Rough figures, taken from calculations and perturbed at random.

The approximate r²SCAN value of the 3D migration barrier for In migration by the vacancy mechanism in TiO2 (P42/mnm, rutile, on Ti's site, paired with a vacancy of Ti, charge -5) (remark: The guest and the vacancy have formal charges of one sign, so they may repel, and be kept together only by the definition) is 1.7 eV.
The table lists the approximate HSE06 segregation energy from bulk In0.5Al0.5P for Cu as an interstitial at the interface of In0.5Al0.5P on In0.5Ga0.5P(001) (1.55×10¹⁴ per cm²) as about -0.01 eV.
With exchange and correlation described by approximate r²SCAN, the 3D migration barrier for S_i diffusion in yttrium sesquioxide (Ia-3, cubic, bixbyite, q=+2) is 0.85 eV.
For the N_O defect in B4 zinc monoxide (remark: the host may rearrange around N_O(+3)), the charge-state transition level (3+/0) referenced to the VBM at the approximate PBE0 level of theory is 1.4 eV.
Approximate HSE06 predicts the E_b for neutral pair from neutral constituents (positive means attraction) for the F_O–N_O pair in A-type lanthanum sesquioxide (remark: a level of F_O(0) may be missing) to be about 2.85 eV.
The approximate r²SCAN+rVV10 with HSE06 band edges functional places the Schottky barrier Φ_n for a Cmcm ZrSi2(021)/Pnma BaCu2Se2(101) Schottky contact (remark: this method failed a lab check: a barrier's change between two metals on one substrate) at 1.1 eV.
What does approximate HSE06+SOC give for the energy of segregation from the bulk of the antimony dopant replacing silicon at site 2 of atomic plane 2 (coordinated by 4 Si) at the interface between silicon and amorphous Ti0.50Si0.50, sample 10? -0.84 eV.
Method: approximate r²SCAN+rVV10 with HSE06 band edges; property: valence band offset of the film with respect to the substrate; structure: P42/nmc ZrO2(100)/Cmcm YBO3(100); value: about 0.60 eV.
If approximate HSE06 (VASP, unrelaxed) is used for the Al-doped a-Ti0.33(Si,Ge)0.67/Si0.5Ge0.5 contact (sample 4, dopant on Ge site 4 in plane 2, next to 1 Ti, 3 Ge and 1 Si), the resulting energy of segregation from the bulk is -1.06 eV.
The approximate HSE06 functional places the E_b for neutral pair from neutral constituents (positive means attraction) for the In_Si–Na_i pair in diamond cubic elemental silicon (Fd-3m, cubic) at about 1.62 eV.
At the approximate r²SCAN+rVV10 level, the W_sep for the Pm-3m Mg3NF3(100)/P63/mmc MoTe2(0001) interface is about 0.17 J/m^2.
Property: valence band offset of the first layer with respect to the second layer; system: the AlAsSb (Sb fraction 0.5)/InAlAs (In fraction 0.8125) heterojunction, (001) orientation, at the in-plane lattice constant of InP; approximate HSE06+SOC value: 0.01 eV.
The table lists the approximate r²SCAN grain boundary segregation energy for the lowest-energy site for Ir in Ag at 550 K as 0.1 eV.
Evaluating the unrelaxed work of separation W_sep for monolayer WSi2N4 on Ir(110) with approximate r²SCAN+rVV10 gives about 0.22 J/m^2.
Approximate HSE06+SOC puts the valence band offset of the first layer with respect to the second layer for the Cd0.875Mg0.125Se0.25Te0.75/InSb heterojunction, (110) orientation, at the in-plane lattice constant of InSb at about -0.87 eV.
Checked the approximate HSE06+SOC conduction band offset of the second layer with respect to the first layer for In0.6875Al0.3125As0.625P0.375/In0.6875Al0.25Ga0.0625As on InP(001) and got about -0.8 eV.
Question: For Fdd2 Sr3As4(110) on P63mc InN(11-20), what is the valence band offset of the film with respect to the substrate in approximate r²SCAN+rVV10 with HSE06 band edges? Answer: about 0.76 eV.
The energy of the highest-lying transition state in which the impurity atom moves that approximate HSE06 assigns to V_F-mediated O_F diffusion in calcium difluoride (Fm-3m, cubic, fluorite-type, q=0) is 1.05 eV.
